ML estimates for materials that may not exist (not first-principles results).

- Al$_2$Ca$_3$BaO$_7$ [P1, no. 1], T/K = 300: ML-r2SCAN isotopically pure lattice thermal conductivity 1.93 W m⁻¹ K⁻¹